| Formula | Symmetry | Method | Remark | Result |
|---|---|---|---|---|
| orthorhombic lanthanum diselenide | Pma2, No. 28 | ML-r²SCAN+rVV10 | - | electron band mass 0.3 mₑ |
| Al0.0625Ga0.9375As0.4375Sb0.5625/InP0.25As0.75 heterostructure (substrate: GaAs(001)) | - | ML-HSE06+SOC | this method failed a lab check | conduction band offset (InAs0.75P0.25 relative to Al0.0625Ga0.9375As0.4375Sb0.5625) -0.7 eV |
| Ni(111) on Ga2O3(010) (β-gallia structure) | - | ML-r²SCAN+rVV10 with HSE06 band edges | - | Φ_Bn 1.2 eV |
| a-As72Si28 | - | ML-r²SCAN+D3 | a learned potential made the glass | predicted band gap excluding tail states 1.5 eV |